These calculated values have been blurred a little, so none is exact.

The table lists the approximate r2SCAN+rVV10 with HSE06 band edges valence band lineup (MoSi<sub>2</sub>N<sub>4</sub> measured from ZrNI) for ZrNI on MoSi2N4 (remark: this method failed a lab check: barrier for holes) as about -0.97 eV.
With exchange and correlation described by approximate r2SCAN+rVV10 with HSE06 band edges, the valence band lineup (Mo<sub>0.5</sub>W<sub>0.5</sub>Se<sub>2</sub> measured from MgI<sub>2</sub>) for the MgI<sub>2</sub>/Mo<sub>x</sub>W<sub>1−x</sub>Se<sub>2</sub> (x = 0.5) vdW heterojunction (remark: this method failed a lab check: barrier for holes) is about 0.67 eV.
The approximate r2SCAN+rVV10 with HSE06 band edges number for the valence band lineup (MoTe<sub>2</sub> measured from MoTeSe) of the MoTeSe/MoTe<sub>2</sub> vdW heterojunction (remark: this method failed a lab check: barrier for holes) is about 0.54 eV.
The approximate r2SCAN+rVV10 with HSE06 band edges value of the valence band lineup (ZnPS<sub>3</sub> measured from LaOCl) for LaOCl on ZnPS3 (remark: this method failed a lab check: barrier for holes) is 1.57 eV.
With approximate r2SCAN+rVV10 with HSE06 band edges, the valence band lineup (Mo<sub>0.75</sub>W<sub>0.25</sub>S<sub>2</sub> measured from GaS) for the GaS/Mo<sub>x</sub>W<sub>1−x</sub>S<sub>2</sub> (x = 0.75) vdW heterojunction (remark: this method failed a lab check: barrier for holes) is 0.92 eV.
The approximate r2SCAN+rVV10 with HSE06 band edges functional places the valence band lineup (SnSe measured from arsenene) for arsenene on SnSe (remark: this method failed a lab check: barrier for holes) at about 0.99 eV.
Q: What is the approximate r2SCAN+rVV10 with HSE06 band edges valence band lineup (HfS<sub>2</sub> measured from MoSe<sub>2</sub>) for the MoSe<sub>2</sub>/HfS<sub>2</sub> vdW heterojunction (remark: this method failed a lab check: barrier for holes)? A: -1.61 eV.
Modelling Mo0.5W0.5S2 on GeI2 (remark: this method failed a lab check: barrier for holes) with approximate r2SCAN+rVV10 with HSE06 band edges, one finds that the valence band lineup (GeI<sub>2</sub> measured from Mo<sub>0.5</sub>W<sub>0.5</sub>S<sub>2</sub>) is -0.09 eV.
For reference, the approximate r2SCAN+rVV10 with HSE06 band edges valence band lineup (HfSSe measured from WSeS) for WSeS on HfSSe (remark: this method failed a lab check: barrier for holes) is about 0.01 eV.
Approximate r2SCAN+rVV10 with HSE06 band edges valence band lineup (PtTe<sub>2</sub> measured from LaOCl) for the LaOCl/PtTe<sub>2</sub> vdW heterojunction (remark: this method failed a lab check: barrier for holes): 3.5 eV.
For Bi2Se3 on MoSi2N4 (remark: this method failed a lab check: barrier for holes), approximate r2SCAN+rVV10 with HSE06 band edges gives the valence band lineup (MoSi<sub>2</sub>N<sub>4</sub> measured from Bi<sub>2</sub>Se<sub>3</sub>) as 0.7 eV.
The value we adopt for the approximate r2SCAN+rVV10 with HSE06 band edges valence band lineup (BiClTe measured from HfS<sub>2</sub>) of the HfS<sub>2</sub>/BiClTe vdW heterojunction (remark: this method failed a lab check: barrier for holes) is about 0.8 eV.
System: the BN/PtTeSe vdW heterojunction (remark: this method failed a lab check: barrier for holes); functional: approximate r2SCAN+rVV10 with HSE06 band edges; valence band lineup (PtTeSe measured from BN): about 1.16 eV.
Turning to the PtSeTe/WSi<sub>2</sub>N<sub>4</sub> vdW heterojunction (remark: this method failed a lab check: barrier for holes), the approximate r2SCAN+rVV10 with HSE06 band edges valence band lineup (WSi<sub>2</sub>N<sub>4</sub> measured from PtSeTe) amounts to about -0.89 eV.
In the approximate r2SCAN+rVV10 with HSE06 band edges description of the BiClTe/phosphorene vdW heterojunction (remark: this method failed a lab check: barrier for holes), the valence band lineup (phosphorene measured from BiClTe) is about 0.48 eV.
The value we adopt for the approximate r2SCAN+rVV10 with HSE06 band edges valence band lineup (HfSSe measured from GaTe) of the GaTe/HfSSe vdW heterojunction (remark: this method failed a lab check: barrier for holes) is -0.11 eV.
The approximate r2SCAN+rVV10 with HSE06 band edges value of the valence band lineup (ZrS<sub>2</sub> measured from HfSeS) for the HfSeS/ZrS<sub>2</sub> vdW heterojunction (remark: this method failed a lab check: barrier for holes) is -1.04 eV.
